compound & space group & theory & daylight transmission at 10 nm thickness [%] \\
\hline
orthorhombic Zr$_{6}$IrCu$_{5}$ & #65 & ML-r2SCAN & 34 \\
V2Ni9Sn & P4/mmm & ML-r2SCAN & 12 \\
YZr5N4 & C2/m & ML-r2SCAN & 30 \\
tetragonal Mn$_{4}$Cr$_{2}$Cu$_{2}$Ni & #140 & ML-r2SCAN & 21 \\
KGe2 & I41/amd & ML-r2SCAN & 44 \\
monoclinic La$_{3}$Fe$_{7}$Be$_{4}$ & #12 & ML-r2SCAN & 23 \\
tetragonal Ba$_{2}$Zn$_{4}$Ga$_{3}$Mg & #115 & ML-r2SCAN & 25 \\
MgP5 & P21/m & ML-r2SCAN & 47 \\
monoclinic Mo$_{4}$As$_{3}$ & #12 & ML-r2SCAN & 21 \\
hexagonal Sc$_{3}$Pd$_{2}$Al$_{3}$ & #189 & ML-r2SCAN & 27 \\
ScSrAs & P212121 & ML-r2SCAN & 55 \\
Zr3NiIr2Pd2In & Amm2 & ML-r2SCAN & 21 \\